Estimates, from a fitted model

ML-estimated thermal conductivity [W/(m K)]
KDyO₂ = 5.1
LiCdAs = 4.4
AsBiSe₃ = 0.62
Na₃₁Sb₂₀ = 1.0
ErHgGe = 3.5
Ti₂Al₂O₇ = 4.5
Cu0.75Ba0.25RuO3 = 5.3
Fe₂Ru = 41